# Approximate values from a learned model for known or invented materials (not first-principles results)

- La3Ru2 (space group I4/mmm): ML-r2SCAN+rVV10 absorption of a small sphere in water (700 to 1350 nm) 4.3 μm²/μm³
- Au4RhSc5 (space group P4/mmm): ML-r²SCAN absorption of a small sphere in water (700 to 1350 nm) 8.2 μm²/μm³
- NbTa5Zn (space group P4/mmm): ML-r²SCAN absorption of a small sphere in water (700 to 1350 nm) 4.1 μm²/μm³
- Hf10Ir3Pt2Rh4Sc5 (space group R-3): ML-r²SCAN absorption of a small sphere in water (700 to 1350 nm) 4.9 μm²/μm³
- WZr (space group P4/mmm): ML-r²SCAN absorption of a small sphere in water (700 to 1350 nm) 4.8 μm²/μm³
- La2Ni3Zn (space group P63/mmc): ML-r²SCAN absorption of a small sphere in water (700 to 1350 nm) 4.2 μm²/μm³
- Ba2AuCo3 (space group Immm): ML-r2SCAN+rVV10 absorption of a small sphere in water (700 to 1350 nm) 5.6 μm²/μm³
- Mn6Nb8Ga4Si3 (space group Fmmm): ML-r²SCAN absorption of a small sphere in water (700 to 1350 nm) 4.0 μm²/μm³
- Ho3ReB7 (space group Cmcm): ML-r²SCAN absorption of a small sphere in water (700 to 1350 nm) 5.9 μm²/μm³
- CaCo2AsP (space group P4222): ML-r²SCAN absorption of a small sphere in water (700 to 1350 nm) 7.4 μm²/μm³
- Ag3Fe2Na4 (space group C2/m): ML-r²SCAN absorption of a small sphere in water (700 to 1350 nm) 5.4 μm²/μm³
- ordered Cr6InSn0.5Ge1.5 (space group P4/mmm): ML-r²SCAN absorption of a small sphere in water (700 to 1350 nm) 4.5 μm²/μm³
- Co2InLaSi (space group P4/nmm): ML-r²SCAN absorption of a small sphere in water (700 to 1350 nm) 6.2 μm²/μm³
- AgBr2Cl4Pt (space group C2/m): ML-r²SCAN absorption of a small sphere in water (700 to 1350 nm) 5.8 μm²/μm³
- NiTaAg (space group P4/nmm): ML-r²SCAN absorption of a small sphere in water (700 to 1350 nm) 4.5 μm²/μm³
- Ir15Si4Ti (space group P4/mmm): ML-r²SCAN absorption of a small sphere in water (700 to 1350 nm) 3.7 μm²/μm³
- Hf4Nb8Y3Zr (space group R-3m): ML-r²SCAN absorption of a small sphere in water (700 to 1350 nm) 4.3 μm²/μm³
- BiMg3RuZr3 (space group P21/c): ML-r²SCAN absorption of a small sphere in water (700 to 1350 nm) 4.5 μm²/μm³
- Al2Fe5La (space group Immm): ML-r²SCAN absorption of a small sphere in water (700 to 1350 nm) 4.7 μm²/μm³
- Ga3MgSc (space group I-4m2): ML-r²SCAN absorption of a small sphere in water (700 to 1350 nm) 4.5 μm²/μm³
- B2FePd (space group Pmn21): ML-r²SCAN absorption of a small sphere in water (700 to 1350 nm) 4.7 μm²/μm³
- BaLaRhSr2 (space group P4/mmm): ML-r²SCAN absorption of a small sphere in water (700 to 1350 nm) 8.4 μm²/μm³
- MgSc8TiNi10 (space group P4/mmm): ML-r²SCAN absorption of a small sphere in water (700 to 1350 nm) 9 μm²/μm³
- Ir3Ni3Ru2 (space group P-6m2): ML-r²SCAN absorption of a small sphere in water (700 to 1350 nm) 2.0 μm²/μm³
- Cr2SbSe2 (space group P63/mmc): ML-r2SCAN+rVV10 absorption of a small sphere in water (700 to 1350 nm) 7.0 μm²/μm³
- CeSiPt (space group P-62m): ML-r²SCAN absorption of a small sphere in water (700 to 1350 nm) 4.8 μm²/μm³
- Ca2GaPt6 (space group P-3m1): ML-r²SCAN absorption of a small sphere in water (700 to 1350 nm) 4.6 μm²/μm³
- Zn22Zr (space group Fd-3m): ML-r²SCAN absorption of a small sphere in water (700 to 1350 nm) 2.5 μm²/μm³
- Y3Ag4In4 (space group Immm): ML-r²SCAN absorption of a small sphere in water (700 to 1350 nm) 6.3 μm²/μm³
- Ti9Te10Rh6 (space group P21/m): ML-r²SCAN absorption of a small sphere in water (700 to 1350 nm) 4.5 μm²/μm³
- Al4PdSr (space group Pmma): ML-r²SCAN absorption of a small sphere in water (700 to 1350 nm) 3.7 μm²/μm³
- Cr2MnY (space group Pc): ML-r²SCAN absorption of a small sphere in water (700 to 1350 nm) 5.3 μm²/μm³